Machine-learning estimates, not calculations

compound, theory, remark, work of separation [J/m²]
film of ZrTe2 (0001) [P-3m1] on Cu3Sn (100) [Pmmn], estimated r²SCAN+rVV10, -, 0.57
film of Zn2SnO4 (010) [Imma] [spinel (110)] on InGaAs2 (100) [P-4m2] [zincblende (110)], estimated r²SCAN+rVV10, -, 1.43
film of Sr2Ru3O10 (10-1) [C2/m] on SiS2 (010) [Ibam], estimated r²SCAN+rVV10, this method failed a lab check: work of separation, 0.47
Fm-3m Au(110) on Fm-3m BaTe(100), estimated r²SCAN+rVV10, this method failed a lab check: work of separation, 1.06